Machine-learning estimates, not calculations

Fm-3m Ni(110) on P4/mmm CuAu(101) | estimated r²SCAN+rVV10 | work of separation 3.35 J/m²
MgAu (100) (Pm$\bar{3}$m) grown on ThRh$_{3}$ (100) (Pm$\bar{3}$m) | estimated r²SCAN+rVV10 | work of separation 3.63 J/m²
scandium fluoride (100) (Pm$\bar{3}$m) grown on PZT 50/50 (110) (I4mm) [perovskite (100)] | estimated r²SCAN+rVV10 | work of separation 0.79 J/m²
actinium dihydride (110) (Fm$\bar{3}$m) grown on Ru$_{2}$Si (010) (Pnma) | estimated r²SCAN+rVV10 | work of separation 1.88 J/m²
iridium (111) coating on molybdenum mononitride (10$\bar{1}$1) (δ-MoN structure) | estimated r²SCAN+rVV10 (remark: this method has passed no lab check, and failed one on pairs that react) | work of separation 4.12 J/m²
molybdenum dioxide (100) (P4$_{2}$/mnm) grown on ScPt$_{3}$ (111) (Pm$\bar{3}$m) | estimated r²SCAN+rVV10 | work of separation 2.27 J/m²
Cmcm ScSi(010) on P-6m2 NbN(10-10) | estimated r²SCAN+rVV10 | work of separation 2.38 J/m²
iridium (111) (Fm$\bar{3}$m) grown on V$_{3}$Sb (100) (Pm$\bar{3}$n) | estimated r²SCAN+rVV10 | work of separation 4.75 J/m²
sodium chloride (110) (Fm$\bar{3}$m) grown on calcium stannate (10$\bar{1}$4) (R$\bar{3}$) | estimated r²SCAN+rVV10 | work of separation 0.77 J/m²
Ir$_{2}$Si (100) (Pnma) grown on samarium oxysulfide (01$\bar{1}$1) (P$\bar{3}$m1) | estimated r²SCAN+rVV10 (remark: this method failed a lab check: work of separation) | work of separation 1.93 J/m²
antimony (0001) coating on titanium disilicide (010) (C54 structure) | estimated r²SCAN+rVV10 (remark: this method has passed no lab check, and failed one on pairs that react) | work of separation 0.96 J/m²
zirconium (0001) coating on calcium fluoride (111) (fluorite structure) | estimated r²SCAN+rVV10 (remark: this method failed a lab check: a work of adhesion's change between two substrates) | work of separation 0.78 J/m²
hafnium (0001) coating on lithium fluoride (001) (rock salt structure) | estimated r²SCAN+rVV10 (remark: this method failed a lab check: a work of adhesion's change between two substrates) | work of separation 0.54 J/m²
titanium disilicide (001) (Fddd) grown on barium metaplumbate (001) (Imma) | estimated r²SCAN+rVV10 (remark: this method failed a lab check: work of separation) | work of separation 3.71 J/m²
indium (101) coating on TiAl-terminated Ti$_{3}$AlC (001) (antiperovskite structure) | estimated r²SCAN+rVV10 (remark: this method has passed no lab check, and failed one on pairs that react) | work of separation 2.04 J/m²
Cmcm BaPd(010) on Fm-3m PbS(110) | estimated r²SCAN+rVV10 (remark: this method failed a lab check: work of separation) | work of separation 1.01 J/m²
lanthanum monotelluride (100) (Fm$\bar{3}$m) grown on FeNi$_{3}$ (110) (Pm$\bar{3}$m) | estimated r²SCAN+rVV10 | work of separation 2.16 J/m²
NbGa$_{3}$ (101) (I4/mmm) grown on tantalum hemicarbide (01$\bar{1}$1) (P$\bar{3}$m1) | estimated r²SCAN+rVV10 | work of separation 3.3 J/m²
P-4m2 InGaAs2(001) [zincblende (100)] on I-42d ZnSiAs2(101) | estimated r²SCAN+rVV10 | work of separation 1.27 J/m²
BaMoO$_{3}$ (110) (Pm$\bar{3}$m) grown on Sr$_{2}$SnS$_{4}$ (100) (Ama2) | estimated r²SCAN+rVV10 (remark: this method failed a lab check: work of separation) | work of separation 1.02 J/m²
palladium (111) (Fm$\bar{3}$m) grown on CsS (010) (Immm) | estimated r²SCAN+rVV10 (remark: this method failed a lab check: work of separation) | work of separation 1.33 J/m²
dirhodium phosphide (110) (Fm$\bar{3}$m) grown on iridium (110) (Fm$\bar{3}$m) | estimated r²SCAN+rVV10 | work of separation 4.6 J/m²
NbIr$_{3}$ (110) (Pm$\bar{3}$m) grown on BiAlO$_{3}$ (11$\bar{2}$0) (R3c) | estimated r²SCAN+rVV10 (remark: this method failed a lab check: work of separation) | work of separation 3.36 J/m²
I41/a AgTcO4(112) on P63mc CdS(11-20) | estimated r²SCAN+rVV10 | work of separation 0.66 J/m²
barium trisulfide (100) (P$\bar{4}$2$_{1}$m) grown on SrIn$_{2}$P$_{2}$ (0001) (P6$_{3}$/mmc) | estimated r²SCAN+rVV10 | work of separation 1.58 J/m²
P63/mmc Be(0001) on R-3m RbYS2(0001) | estimated r²SCAN+rVV10 (remark: this method failed a lab check: work of separation) | work of separation 0.38 J/m²
beryllium selenide (110) (F$\bar{4}$3m) grown on germanium dioxide (10$\bar{1}$0) (P3$_{1}$21) | estimated r²SCAN+rVV10 | work of separation 2 J/m²
Cu$_{3}$Al (100) (Pmmn) grown on Mg$_{4}$Nb$_{2}$O$_{9}$ (0001) (P$\bar{3}$c1) | estimated r²SCAN+rVV10 (remark: this method failed a lab check: work of separation) | work of separation 0.84 J/m²
Tl(0001) on La2SiO5(−101) (X1 oxyorthosilicate structure) | estimated r²SCAN+rVV10 (remark: this method failed a lab check: a work of adhesion's change between two substrates) | work of separation 0.48 J/m²
copper (100) (Fm$\bar{3}$m) grown on neodymium oxide (0001) (P$\bar{3}$m1) | estimated r²SCAN+rVV10 (remark: this method failed a lab check: work of separation) | work of separation 0.97 J/m²
B$_{13}$C$_{2}$ (0001) (R$\bar{3}$m) grown on Ba$_{5}$Nb$_{4}$O$_{15}$ (0001) (P$\bar{3}$m1) | estimated r²SCAN+rVV10 (remark: this method failed a lab check: work of separation) | work of separation 3.17 J/m²
Ti$_{8}$C$_{5}$ (0001) (R$\bar{3}$m) grown on nickel (111) (Fm$\bar{3}$m) | estimated r²SCAN+rVV10 | work of separation 5.19 J/m²